Sr3Hg2Tl (Cmmm) | ML-DFT-r2SCAN | daylight transmission at 10 nm thickness 43 %
hexagonal Sn4AuAs2S (#187) | ML-DFT-r2SCAN | daylight transmission at 10 nm thickness 15 %
trigonal CoIr3Pt (#156) | ML-DFT-r2SCAN | daylight transmission at 10 nm thickness 12 %
tetragonal BaSrCa2La2Pd9S9 (#99) | ML-DFT-r2SCAN | daylight transmission at 10 nm thickness 49 %
monoclinic Ra6Li7Lu6O18 (#12) | ML-DFT-r2SCAN | daylight transmission at 10 nm thickness 93 %
Y4Au3Ga (P-1) | ML-DFT-r2SCAN | daylight transmission at 10 nm thickness 36 %
orthorhombic Lu6Cu5Ga (#65) | ML-DFT-r2SCAN | daylight transmission at 10 nm thickness 42 %
Ta3Fe5Be2 (P4/mbm) | ML-DFT-r2SCAN | daylight transmission at 10 nm thickness 16 %
tetragonal SrRh2Ge2 (#139) | ML-DFT-r2SCAN | daylight transmission at 10 nm thickness 32 %
MnCoGa (P63/mmc) | ML-DFT-r2SCAN | daylight transmission at 10 nm thickness 27 %
AuSe2 (C2/m) | ML-DFT-r2SCAN | daylight transmission at 10 nm thickness 29 %
monoclinic La3Pt3Ga8 (#12) | ML-DFT-r2SCAN | daylight transmission at 10 nm thickness 20 %